Surrogate-model predictions

tetragonal SnO2(100) covered by rhombohedral RbTbS2(10-14) was studied in surrogate r2SCAN+rVV10, where its work of separation equals 0.6 J/m2.

Within surrogate r2SCAN+rVV10, Cccm SrGa2Te4(010) on P63/mmc MoSe2(0001) is found to have a work of separation of 0.3 J/m2.

Within surrogate r2SCAN+rVV10, zircon TbVO4(100) covered by hexagonal Tb(0001) (remark: this method failed a lab check: work of separation) is found to have a work of separation of 2.3 J/m2.

Within surrogate r2SCAN+rVV10, cubic RhSi(110) covered by face-centered cubic Pt(110) is found to have a work of separation of 4.3 J/m2.

Within surrogate r2SCAN+rVV10, cubic Y2Ti2O7(100) covered by matlockite-type BaHBr(001) is found to have a work of separation of 0.5 J/m2.

tetragonal Ta2B(001) covered by cubic LaPd3(110) was studied in surrogate r2SCAN+rVV10, where its work of separation equals 4 J/m2.

hexagonal Ti2GaC(0001) covered by hexagonal Hf5Ge3(0001) was studied in surrogate r2SCAN+rVV10, where its work of separation equals 4 J/m2.

Within surrogate r2SCAN+rVV10, FeB-type ZrGe(001) covered by hexagonal Pt2Si3(0001) is found to have a work of separation of 2.5 J/m2.